All results below come from a machine-learned surrogate that estimates what the named method would give; none is a calculation or measurement. Some random noise has been added.

The binding energy (positive if they attract) (between neutral defects) for the Cl–Co complex (Clᵢ–Co_Ti) in tetragonal TiSrO₃, according to ML-estimated DFT-HSE06, is about 0.9 eV.
Evaluating the binding energy (> 0 is attractive) for neutral defects for the Vac$_\text{Ti}$-S$_\text{O}$ associate in anatase titanium dioxide (I4$_{1}$/amd, tetragonal) with ML-estimated DFT-HSE06 gives about 3.9 eV.
We report the ML-estimated DFT-HSE06 neutral binding energy (referenced to the two isolated neutral defects, positive if pairing is favoured) for a single Si atom replacing Mo in the first coordination shell of a single Mn adatom in MoTe2 monolayer as 2.8 eV.
The ML-estimated DFT-HSE06 result for the binding energy of the complex (positive = bound) for neutral defects of interstitial Co next to interstitial Cr in wurtzite AlN (P63mc) is 1.79 eV.
Entry for Sc substituting for W directly beside the Cu_W substitutional defect in WS2 monolayer: ML-estimated DFT-HSE06 binding energy (drop in energy from two distant neutral defects to one neutral pair) = 0.94 eV.
The ML-estimated DFT-HSE06 number for the complex binding energy (neutral defects, isolated defects minus complex) of the O–S complex (O$_{\mathrm{i}}$–S$_{\mathrm{As}}$) in zinc-blende aluminium arsenide is 2.0 eV.
For a nearest-neighbor S_{O}–S_{i} pair in ferroelectric orthorhombic hafnium oxide, the pairing energy (energy cost of separating the pair) for neutral pair from neutral constituents expected from ML-estimated DFT-HSE06 is about 0.3 eV.
If you need the E_bind (neutral pair from neutral constituents, positive = bound) for the Alᵢ–Nb_Si complex in zircon-type HfSiO₄, ML-estimated DFT-HSE06 gives 0.6 eV.
Our ML-estimated DFT-HSE06 estimate of the binding energy (positive if they attract) (between neutral defects) for F on O's site next to interstitial Pt in bixbyite In2O3 (Ia-3) is 0.51 eV.
In the case of the first-neighbour pair formed by an adsorbed N atom and a single Au adatom in WSe2 monolayer, the neutral-pair binding energy (positive when the pair is more stable than its separate neutral parts) from ML-estimated DFT-HSE06 is about -0.30 eV.
The ML-estimated DFT-HSE06 data give the binding energy (positive if they attract) (between neutral defects) for Bi on O's site next to Mo on Hf's site in HfO2 (Pca21) as 2.1 eV.
The table lists the ML-estimated DFT-HSE06 defect binding energy (pair and separate parts all uncharged, positive means bound) for an adsorbed Ti atom next to the Fe-on-W substitution in WSe2 monolayer as 3.74 eV.
